Crystal	Space group	Functional	Plasmonic quality −ε1/ε2 at 633 nm
Rh₅MnHf₆	Immm	ML-DFT (r2SCAN)	0.08
Ta₅Y₃	P6̄2m	ML-DFT (r2SCAN)	0.11
PtHgSr₄	F4̄3m	ML-DFT (r2SCAN)	0.80
Pt₅Pd₄Rh	P4/mmm	ML-DFT (r2SCAN)	1.03